Neural-network predictions for possibly hypothetical materials

an ML model of a dielectric-dependent hybrid with spin–orbit coupling run on interface of β-Al₀.₅In₀.₂₅Ga₁.₂₅O₃ with β-Al₀.₅In₀.₅GaO₃, coherently strained to (001)-oriented β-Al₁.₂₅In₀.₂₅Ga₀.₅O₃ (remark: this method failed a lab check) finished: valence band discontinuity ΔEv (positive if higher in β-Al₀.₅In₀.₂₅Ga₁.₂₅O₃) = -0.18 eV
an ML model of a dielectric-dependent hybrid with spin–orbit coupling run on interface of KNbO₃ with PbZrO₃, coherently strained to (001)-oriented LaScO₃ (remark: this method failed a lab check) finished: valence band discontinuity ΔEv (positive if higher in KNbO₃) = -0.63 eV
an ML model of a dielectric-dependent hybrid with spin–orbit coupling run on β-Al1.25In0.5Ga0.25O3/β-Al0.5In0.25Ga1.25O3 on β-Al0.5Ga1.5O3(−201) (remark: this method failed a lab check) finished: valence band discontinuity ΔEv (positive if higher in β-Al₁.₂₅In₀.₅Ga₀.₂₅O₃) = -0.03 eV
an ML model of a dielectric-dependent hybrid with spin–orbit coupling run on interface of Sr₀.₅Pb₀.₅Zr₀.₂₅Hf₀.₇₅O₃ with CaTiO₃, coherently strained to (001)-oriented SrTiO₃ (remark: this method failed a lab check) finished: valence band discontinuity ΔEv (positive if higher in Sr₀.₅Pb₀.₅Zr₀.₂₅Hf₀.₇₅O₃) = 0.91 eV